Machine-learning estimates, not calculations

| formula | symmetry | system | method | migration barrier [eV] |
|---|---|---|---|---|
| SiC | P63mc | P migration by the interstitial mechanism, 4H, charge 0 | ML-HSE06 | 1.64 |
| rutile germanium dioxide | P42/mnm | diffusion of interstitial N, 2+ charge state | ML-estimated r2SCAN | 1.19 |